# Predictions of a model fitted to DFT (not calculations)

When hexagonal Ca3PdAl3Ge2 (P-62m) is calculated with ML-r²SCAN, the imaginary part of the interband dielectric function at 1 eV is 17.3.
We ran ML-r²SCAN on tetragonal YMnZr2O (P4/mmm) and found that its λ × ρ_0 is 16.1 ×10⁻¹⁶ Ω m².
When orthorhombic HfNiRhPd (Pmmm) is calculated with ML-r²SCAN, the elastic stiffness constant C33 is 305 GPa.
We ran ML-r²SCAN on Ta2MnRu (Fm-3m) and found that its phonon cut-off frequency ν_max is 289 cm^-1.
We ran ML-r²SCAN+U on monoclinic ordered CaW0.5Mo0.5O3 (P21/c) and found that its energy separation to the next valence band of the same spin is 0.007 eV.
We ran ML-r²SCAN+rVV10 on monoclinic ordered MnSn0.6Ge0.4F6 (P2/c) and found that its formation energy with SOC is -2.80 eV atom⁻¹.
We ran ML-r²SCAN+U on monoclinic Ba2TaWO6 (C2) and found that its hole DOS mass m_dh is 3.30 m₀.
We ran ML-r²SCAN+rVV10 on the bismuth (0001)/orthorhombic perovskite-type yttrium orthoaluminate (001) interface (remark: this method failed a lab check) and found that its work of adhesion (lesser of the work of separation and twice the metal surface energy) is 0.402 J/m^2.